Within ML-r²SCAN+rVV10, cubic Cu7Pd in No. 225 is found to have a cell volume per atom of 11.8 A^3/atom.

Within ML-r2SCAN meta-GGA, TaNb6Zr in P4/mmm is found to have a cell volume per atom of 18.4 A^3/atom.

tetragonal Ga2GeN4Zn in No. 82 was studied in ML-HSE06 hybrid DFT, where its cell volume per atom equals 11.3 A^3/atom.

GeTmCo4O7 in I-4m2 was studied in ML-r²SCAN+U, where its cell volume per atom equals 11.7 A^3/atom.